# Surrogate-model predictions for known or invented materials (not calculations)

crystal & symmetry & case & method & remark & ε(-1/0) − Ev [eV] \\
\hline
As2S3 & P21/c & C incorporated on the As sublattice (C_As) & ML-DFT-HSE06 & further charges may be stable & 1.05 \\
Pb2(SO4)F2 & C2/c & N incorporated on the O sublattice (N_O) & ML-DFT-HSE06 & further charges may be stable & 1.30 \\
Ca3Si8P14 & P21/c & P vacancy & ML-r2SCAN with HSE06 band edges & further charges may be stable & 1.20 \\
SrSeO3 & P21/m & Fe incorporated on the Sr sublattice (Fe_Sr) & ML-r2SCAN with HSE06 band edges & further charges may be stable & 4.13 \\
BaCO3 & Pnma & F incorporated on the O sublattice (F_O) & ML-DFT-HSE06 & further charges may be stable & 3.73 \\
CoNbO4 & C2/m & N incorporated on the O sublattice (N_O) & ML-r2SCAN with HSE06 band edges & further charges may be stable & 2.13 \\
Mg3ZrO5 & C2/m & N incorporated on the O sublattice (N_O) & ML-r2SCAN with HSE06 band edges & further charges may be stable & 1.97 \\
Ca4P6O19 & P-1 & F on O's site & ML-r2SCAN with HSE06 band edges & further charges may be stable & 4.47 \\